Estimates from a network trained on simulations for materials that may not exist (not calculations).

[ML-r²SCAN+U] NiCo₂Rb₂Cs₄F₁₂ (P1): hole effective mass = 48 m_e
[ML-r2SCAN meta-GGA] Hf₅Al₂N₃ (R3̄m), (011̄8)-oriented surface: electron work function = 3.43 eV